{"formula": "SrCO₃(101)/NdN(100), fit 2", "xc": "ML-r2SCAN+rVV10 with HSE06 band edges", "remark": "4f levels left out", "valence-band edge of SrCO₃ above that of NdN [eV]": -3.81}
{"formula": "amorphous As95Y5 oxide", "xc": "ML-DFT-r2SCAN", "remark": "a learned potential made the glass", "predicted Eg including tail states [eV]": 3.24}